Estimated by a model fitted to DFT

surrogate HSE06 gives interstitial C next to interstitial Na in hexagonal La2O3 (remark: shallow levels aren't counted) a (+1/-1) level measured from the valence band maximum of 3.43 eV.

ML-HSE06 predicts that a selenium substitutional on silicon next to a vanadium substitutional on silicon in 4H-silicon carbide (remark: shallow levels aren't counted) has a transition level above valence band (+1/0) of 2.22 eV.